Rough figures, taken from calculations and perturbed at random

approximate HSE06 gives mobile interstitial P, q = +5 in garnet Y3Al5O12 an activation energy for migration (in all three dimensions) of 3.36 eV.

approximate HSE06 gives a complex of a single F atom replacing O and Zr at a site normally held by La at nearest-neighbour separation in hexagonal La2O3 (remark: a level of F_O–Zr_La(-2) may be missing) a binding energy for E_F pinned at the conduction band's bottom of 0.88 eV.

approximate HSE06 gives the 1NN complex of a single Al atom replacing Zn with Al occupying one Zn site in zincite (ZnO) a pair binding energy (Al_Zn(+1) + Al_Zn(+1) → Al_Zn–Al_Zn(+2)) of -0.56 eV.

approximate HSE06 predicts that substitutional N on the O site adjacent to Ge at a site normally held by Si in α-quartz SiO2 has a neutral-state association energy of 0.34 eV.

approximate HSE06 predicts that Cl_O + V_O complex with charge +3 in ZrSiO4 (zircon-type) has a long-range migration barrier (in all three dimensions) of 3.05 eV.

approximate HSE06 predicts that the C_Ga-C_N pair in α-GaN (remark: the host may rearrange around C_Ga–C_N(+4); C_Ga–C_N(+4) may not be converged; the host may rearrange around C_N(+3)) has a binding energy (positive if they attract) (Fermi level at the valence band's top) of 3.06 eV.

approximate r2SCAN predicts that Zn_B + V_B complex in the -4 charge state in zinc-blende BAs (remark: The guest and the vacancy have formal charges of one sign, so they may repel, and be kept together only by the definition; In r2SCAN a form with the empty site further from the guest, or the host further rearranged, lies up to 0.2 eV below the lowest compact form; The r2SCAN search in 216 sites also met a path whose top is at only about 3.1 eV) has a kinetic barrier to long-range diffusion (in all three dimensions) of 3.81 eV.

approximate HSE06 predicts that a N_B substitution in bulk hexagonal BN has a +1/0 charge-state transition energy above the VBM of 2.33 eV.

approximate r2SCAN predicts that interstitially diffusing Mn in charge state +1 in diamond has an activation energy for migration (in all three dimensions) of 1.89 eV.

approximate HSE06 predicts that a nearest-neighbor pair of an oxygen vacancy and a zirconium atom occupying a hafnium site in HfO2 [Pca21] has a +1/0 thermodynamic level (from VBM) of 3.64 eV.

approximate HSE06 predicts that interstitially diffusing Ti [+2] in HfZrO4 (ordered ferroelectric, unpaired electrons: 2) (remark: r2SCAN's barrier changed by +0.37 eV from the smaller supercell to the larger, so it may not be converged in the cell's size; If the spin changes on the way, to 0 unpaired electrons, the barrier in r2SCAN could be as low as 2.49 eV; If the spin changes on the way, to 0 unpaired electrons, the barrier in HSE06 could be as low as 2.69 eV) has a migration barrier (along [1 0 0]) of 3.21 eV.

approximate HSE06 predicts that beryllium migration by the vacancy mechanism in MgO [Fm-3m] (rock-salt, on Mg's site, paired with a vacancy of Mg, charge -2) has a rate-limiting migration barrier (in all three dimensions) of 2.02 eV.

approximate HSE06 gives substitutional Al on the Si site and B substituting for Si side by side in 3C-SiC [F-43m] (remark: Al_Si(0) may not be converged) a charge-conserving binding energy for Al_Si(0) + B_Si(0) → Al_Si–B_Si(0) of 0.14 eV.

approximate HSE06 predicts that Al on Ga's site next to Ca on Ga's site in β-Ga2O3 has a neutral binding energy of -0.04 eV.

approximate HSE06 predicts that a nearest-neighbor pair of a Si_In substitution and a Ge_In substitution in bixbyite In2O3 [Ia-3] has a complex binding energy with E_F at mid-gap of 0.1 eV.

approximate HSE06 predicts that a nearest-neighbor pair of Ca on the Zr site and C substituting for O in monoclinic ZrO2 (remark: the host may rearrange around C_O–Ca_Zr(+2)) has a transition level above valence band (+4/+2) of 3.57 eV.